Estimates from a network trained on simulations for known or invented materials

compound & functional & remark & Young's modulus [GPa] \\
\hline
non-crystalline 76.7SnO2·16.3Ta2O5·7GeO2 & ML-r²SCAN+rVV10 & a learned potential made the glass & 113 \\
a-Cu51Nb15Si34 & ML-r2SCAN & a learned potential made the glass; the modulus is about 15% above a fully relaxed glass's & 131 \\